Values estimated by a neural network for real and hypothetical materials (not simulated directly):

When Y₃Ti₂Mn₃ (space group P6/mmm, #191) is calculated with ML-r2SCAN, the predicted VBM–CBM gap is 0.00 eV.
When the AlSb/In₀.₀₆₂₅Al₀.₉₃₇₅As₀.₅₆₂₅Sb₀.₄₃₇₅ heterojunction, pseudomorphic on GaSb(001) is calculated with ML-HSE06 with spin–orbit coupling (remark: this method failed a lab check), the conduction-band offset (In₀.₀₆₂₅Al₀.₉₃₇₅As₀.₅₆₂₅Sb₀.₄₃₇₅ minus AlSb) is -0.34 eV.
We ran an ML model of a dielectric-dependent hybrid with spin–orbit coupling on β-Al0.5In0.25Ga1.25O3/β-Al1.5Ga0.5O3 on β-Al1.25In0.5Ga0.25O3(010) (remark: this method failed a lab check) and found that its valence-band offset (β-Al₀.₅In₀.₂₅Ga₁.₂₅O₃ minus β-Al₁.₅Ga₀.₅O₃) is 0.25 eV.
When LiZn₃ (space group Pnma, #62) is calculated with ML-r2SCAN, quasi-harmonic to first order, the mean linear thermal expansion coefficient at 300 K from r2SCAN is 28.7 ppm/°C.
We ran ML-r2SCAN+rVV10 on a film of monoclinic PaCl₅(110) on cubic Rb₂TeCl₆(100) (remark: this method failed a lab check) and found that its work per unit area to separate the interface into two free surfaces is 0.16 J m-2.
When CsBePaS₄ (space group P2₁/m, #11) is calculated with ML-HSE06, the predicted VBM–CBM gap is 2.02 eV.
When Pnma Ca3SiO(001) on Pnma YScO3(100) is calculated with ML-r2SCAN+rVV10 (remark: this method failed a lab check), the work per unit area to separate the interface into two free surfaces is 1.11 J m-2.
We ran ML-r2SCAN on Sc3Ir on amorphous ZrO2 (remark: a learned potential made the glass) and found that its unrelaxed work of separation is 4.16 J m-2.
When Ca₃Ga(BO₃)₃ (space group I2₁2₁2₁, #24) is calculated with ML-r2SCAN, the hole eff. mass is 7.4 m_e.
We ran ML-r2SCAN+rVV10 on amorphous Al79La21 oxide (remark: a learned potential made the glass) and found that its E_form is -3.36 eV/atom.
We ran ML-HSE06 on Bi2Ti3O7S2 (space group Cmc21) and found that its predicted VBM–CBM gap is 2.17 eV.
When BaCa3Mn4O12 (space group R-3m) is calculated with ML-r2SCAN+U, the shear modulus of elasticity is 112 GPa.
We ran ML-r2SCAN on a-Y₂₄Se₁₅S₆₁ (remark: a learned potential made the glass) and found that its static relative permittivity is 14.7.
When Sb on Ge's site in Ge3Sb4 (space group P63/m) is calculated with ML-HSE06 (remark: further charges may be stable), the acceptor level (−/0) above Ev is 0.45 eV.
We ran ML-r2SCAN on Ca₂Ge₅Si₃S₁₈ (space group P-6, #174) and found that its electronic dielectric permittivity εel (r2SCAN meta-GGA) is 4.80.
When BaSrAlCoO₅ (space group P-1, #2) is calculated with ML-HSE06, the predicted VBM–CBM gap is 3.16 eV.
When a-Ge₃₀Sb₈Te₆₂ is calculated with ML-r2SCAN+D3 (remark: a learned potential made the glass), the E_form is 0.04 eV/atom.
We ran ML-r2SCAN on the Nb impurity in Ti at T = 400 K and found that its ΔG_seg at grain boundaries is -0.25 eV.
We ran ML-r2SCAN with hybrid band edges on a GaN channel with an a-La₀.₈B₀.₂O₁.₅ dielectric (remark: a learned potential made the glass; this method failed a lab check) and found that its conduction-band offset (La₀.₈B₀.₂O₁.₅ minus GaN) is 2.00 eV.
When Mg₂Sc₃Zn₂Cu₃Au₃ (space group P3m1, #156) is calculated with ML-r2SCAN+rVV10, the heat of formation is -0.46 eV/atom.
We ran ML-r2SCAN+rVV10 on a Pd(111) contact to Bi₂Se₃ monolayer and found that its unrelaxed work of separation W_sep is 1.56 J m-2.
When amorphous Si93Co7 oxide is calculated with ML-r2SCAN+rVV10 (remark: a learned potential made the glass), the Young's modulus E is 68 GPa.
When Ca₂AcNbN₄ (space group Pmn2₁, #31) is calculated with ML-r2SCAN, the hole eff. mass is 1.99 m_e.
We ran ML-r2SCAN+rVV10 on Cs₂Na₃Co₃SO₁₀ (space group P6₃/m, #176) and found that its shear modulus of elasticity is 20.1 GPa.